Machine-learning estimates, not calculations

Formula  Theory  Remark  Result
hexagonal Mo₂GaC(0001) grown on cubic TaC(100)  surrogate r²SCAN+rVV10  -  ideal work of separation (W_sep) 3.81 J m⁻²
Pb(111) on CdF2(111) (fluorite structure)  surrogate r²SCAN+rVV10  this method failed a lab check: a work of adhesion's change between two substrates  separation work 0.57 J m⁻²
cubic Pd₃Sn(100) grown on trigonal TiS₂(0001)  surrogate r²SCAN+rVV10  this method failed a lab check: work of separation  ideal work of separation (W_sep) 1.73 J m⁻²
rhombohedral HgIn(101̄4) grown on rhombohedral BaNiF₆(112̄0)  surrogate r²SCAN+rVV10  this method failed a lab check: work of separation  ideal work of separation (W_sep) 1.79 J m⁻²
B2 PrMg(100) grown on orthorhombic SrNbO₃(010)  surrogate r²SCAN+rVV10  -  ideal work of separation (W_sep) 2.79 J m⁻²
K(110)/MgO(001) (rock salt type)  surrogate r²SCAN+rVV10  this method failed a lab check: a work of adhesion's change between two substrates  separation work 0.23 J m⁻²
P63/mmc Ho(10-10) on Pnma SrZrO3(010)  surrogate r²SCAN+rVV10  this method failed a lab check: work of separation  ideal work of separation (W_sep) 2.01 J m⁻²
Pm-3m NbIr3(110) on R-3c Zr3O(10-11)  surrogate r²SCAN+rVV10  -  ideal work of separation (W_sep) 5.3 J m⁻²